Estimates from a network trained on simulations (not simulated directly):

ML-DFT (r2SCAN) run on non-crystalline La30.4Zr3.5Al3.5Hf1.6O61 (remark: a learned potential made the glass) finished: static relative permittivity = 25.1
ML-DFT (r2SCAN) run on Ag3NbSe4 in P-43m, (100) surface finished: E_vac − E_VBM = 4.46 eV
ML-DFT (r2SCAN) run on crystalline CuBi deposited on amorphous HfSiO4 (remark: a learned potential made the glass; this method failed a lab check) finished: eWF = 4.45 eV
ML-r2SCAN with HSE06 band edges run on Ba2Ca3O5 in #166, O vacancy, optimal growth conditions for forming the defect (remark: further charges may be stable) finished: formation energy ΔEf with the Fermi level at the center of the bandgap = -1.08 eV
ML-r2SCAN+rVV10 run on Cs2NiAl4Si2 in #68 finished: formation energy from the elements = -0.18 eV/atom
ML-DFT (r2SCAN) run on Lu2GeO5(301) slab in #58 finished: E_vac − E_VBM = 6.33 eV
ML-DFT (r2SCAN) run on non-crystalline Hf23.6Ge13.9O37.5N25 (remark: a learned potential made the glass) finished: static relative permittivity = 18.3
ML-DFT (r2SCAN) run on Ag5Sr3(10-12) slab in #164 finished: surface energy σ = 0.59 J m-2
ML-r2SCAN with HSE06 band edges run on Hf2Au/GaN(000-1) interface (remark: this method failed a lab check) finished: Schottky barrier height for electrons = 0.43 eV
ML-DFT (r2SCAN) run on V2W3O14 in Cm finished: static k value = 41.5
ML-DFT (r2SCAN) run on BaZn2Ga2N4 in #8, calculated at 300 K finished: κ_lat without phonon-isotope scattering = 7.5 W m-1 K-1
ML-r2SCAN+rVV10 run on Na3VSe4 in #14 (remark: without LO-TO splitting) finished: maximum zone-center phonon frequency (no LO-TO splitting) = 377 cm⁻¹